Task: estimate the ML-r2SCAN result for As₂BaNb₂O₁₁ in R-3m.
Answer: electron mass (in the ab plane) 0.6 m_e

Task: estimate the ML-r2SCAN result for Sc4Sn5Si2 in P2/m.
Answer: formation energy with spin-orbit coupling -0.5 eV/atom

Q: What does ML-DD-RSH-CAM give for Sn substituting for Sb (Sn_Sb) in O₃RbSb in C2/m (remark: further charges may be stable)?
A: The transition level below conduction band (+1/0) is 4.2 eV.

Task: estimate the ML-r2SCAN+rVV10 result for Ba5Sb6Te2As in Fm-3m.
Answer: elastic constant (C11) 63 GPa

Task: estimate the ML-r2SCAN result for PdPt₂Sc₄Zn in R-3m.
Answer: interband ε2 (0.5 eV) 94

Q: What does ML-DD-r2SCANH give for Al₁₄O₂₄Zn₃ in Cm?
A: The excess of the least direct gap over the band gap by DD-r2SCANH is 0.03 eV.

Q: What does ML-r2SCAN give for Fe₃Hf₄Pt in Pmm2?
A: The cohesive energy with spin-orbit coupling is 5.7 eV/atom.

Q: What does ML-r2SCAN+SOC give for Cu2CdGeSe2S2 in Fmm2?
A: The valence spin splitting coefficient α is 0.344 eV Å.

Q: What does ML-r2SCAN give for CuGa₆InSr₂ in Cmcm?
A: The interband ε2 (0.75 eV) is 51.

Q: What does ML-r2SCAN+rVV10 give for P-6m2 WC(10-11) on R-3m Sr3P2O8(01-12)?
A: The interface dipole is 1.9 eV.

Q: What does ML-r2SCAN give for GaNi₄Pt₅ in I4/mmm?
A: The reflectance (550 nm) is 64 %.

Q: What does ML-r2SCAN+rVV10 shifted to the HSE06 gap give for Cl₅HHf₂ in Amm2?
A: The refractive index at 589 nm is 2.1.

Q: What does ML-HSE06 give for the O self-interstitial (Oᵢ) in InLiO₈W₂ in P2/c (remark: further charges may be stable)?
A: The transition level below conduction band (+1/0) is 3.2 eV.

Q: What does ML-r2SCAN give for La₂Pd₃Si₄V in Cc?
A: The largest spin moment within a sphere is 1.8 μB.

Task: estimate the ML-r2SCAN+rVV10 result for NaRb2BP2 in C2/c.
Answer: distance to the next conduction band 0.2 eV

Q: What does ML-r2SCAN give for NiAg20Ge24Pt3 in R-3m?
A: The reflectance (dip in reflectance) is 57 %.

Q: What does ML-r2SCAN with HSE06 band edges give for the S vacancy (V_S) in KS₂Sb in C2/c (in the growth that favours it most) (remark: further charges may be stable)?
A: The formation energy with Fermi level at valence band top (charge +2) is -0.1 eV.

Task: estimate the ML-r2SCAN result for β-BeCl₂ (at 300 K).
Answer: frequency below which heat is carried (50%) 44 cm-1

Q: What does ML-r2SCAN give for GaNb₂Rh₉ in P4/mmm?
A: The reflectance (450 nm) is 66 %.

Q: What does ML-r2SCAN shifted to the HSE06 gap+SOC give for LiGaGeSe4 in I-4?
A: The refractive index at 589 nm (along c) is 2.7.

Task: estimate the ML-r2SCAN+rVV10 result for the (20-1) surface of RbAg3Se2 in C2/m.
Answer: tensile surface stress averaged over directions 0.0 N/m

Task: estimate the ML-r2SCAN+U+rVV10 shifted to the HSE06 gap result for I₆MoTl₄ in P4/mnc.
Answer: refractive index at 589 nm 2.9

Q: What does ML-r2SCAN give for CN₂S₃Sc₆ in C2/m?
A: The colour CIELAB (L*) is 56.

Q: What does ML-r2SCAN give for Mg2In4Pd7Rh in P2/m?
A: The interband ε2 (2 eV) is 12.

Q: What does ML-r2SCAN shifted to the HSE06 gap give for Cd₂Na₁₄S₉ in P-3?
A: The refractive index at 589 nm is 2.0.

Q: What does ML-r2SCAN give for Al₃Ga₂NiSc₃ in P-62m?
A: The interband ε2 (1 eV) is 32.

Q: What does ML-r2SCAN give for Nb₂O₅ in Cmcm (at 300 K)?
A: The median lifetime (heat carriers) is 8 ps.

Task: estimate the ML-r2SCAN result for Cd6GaIn in P4/mmm.
Answer: reflectance (450 nm) 85 %

Q: What does ML-r2SCAN+rVV10 shifted to the HSE06 gap give for AlCsO₄Sn in I-4?
A: The refractive index at 589 nm is 1.7.

Q: What does ML-r2SCAN give for Ca₂O₁₂Sn₃Sr₄ in I4/m?
A: The reflectance below the gap is 0.10.

Task: estimate the ML-r2SCAN+rVV10 result for Zr3Se2S in P-3m1.
Answer: isochoric specific heat at 298 K 0.30 J/(g K)

Task: estimate the ML-r2SCAN result for InPd₂SbTi₂ in P1 (at 300 K).
Answer: median speed (heat carriers) 2.5 km/s